Task: estimate the ML-r2SCAN with HSE06 band edges result for a N-for-O substitution in Ba3In2O6 (barium indium oxide) (space group I4/mmm) (remark: further charges may be stable).
Answer: (0/-) thermodynamic transition level above the valence band edge 1.91 eV

Q: What does ML-r2SCAN+rVV10 give for amorphous Zn11Sb19Se70 (remark: a learned potential made the glass)?
A: The Young modulus is 20.4 GPa.

Q: What does ML-r2SCAN+rVV10 give for an I4/mmm Na3PaF8(001)/P-3m1 AgScSe2(10-14) junction, fit 2 (remark: this method failed a lab check)?
A: The interface separation energy is 0.48 J/m2.

Q: What does ML-r2SCAN give for glassy Sb72Te18Ga10 (remark: a learned potential made the glass)?
A: The zero-frequency dielectric constant is 40.3.

Task: estimate the ML-r2SCAN+rVV10 result for C24H32N8O6S2 (space group P43).
Answer: E_form -0.19 eV atom⁻¹

Task: estimate the ML-r2SCAN result for MgAg12Al6 intermetallic (space group R-3).
Answer: ħω_p 5.65 eV

Q: What does ML-r2SCAN give for zinc in nickel at 850 K?
A: The free energy of solute segregation to grain boundaries is -0.17 eV.

Task: estimate the ML-r2SCAN result for amorphous Hf80Al13Cu7 oxide (remark: a learned potential made the glass).
Answer: zero-frequency dielectric constant 18.0

Task: estimate the ML-HSE06 result for the (10-11) surface of BaCaAg2P2 (space group P-3m1) (from the bulk band edges).
Answer: ionization energy 2.45 eV

Q: What does ML-r2SCANh give for Ba3Li6La4S12 (barium lithium lanthanum sulfide) (space group P-3m1)?
A: The high-frequency relative permittivity is 4.63.

Q: What does ML-r2SCAN give for the SiO2–crystalline ZrN interface (remark: a learned potential made the glass)?
A: The work of separation with slabs frozen at the interface geometry is 1.42 J/m2.

Q: What does ML-r2SCAN give for Ni9RhPt2 intermetallic (space group P4/mmm)?
A: The E_form is -0.04 eV atom⁻¹.

Task: estimate the ML-r2SCAN on a learned potential's paths result for migration of the Co vacancy in Fe7Co6 intermetallic (space group R-3m) (path: the easiest).
Answer: diffusion barrier 1.04 eV

Q: What does ML-r2SCAN give for BaMnNiAs2PdRh3 (space group C2/m)?
A: The ħω_p is 2.43 eV.

Q: What does ML-r2SCANh give for LaYO3 (space group Pnma)?
A: The E_form is -3.79 eV atom⁻¹.

Task: estimate the ML-r2SCAN result for the ZrO2–Tc3Cu interface (remark: a learned potential made the glass; this method failed a lab check).
Answer: effective gate work function φm,eff 4.20 eV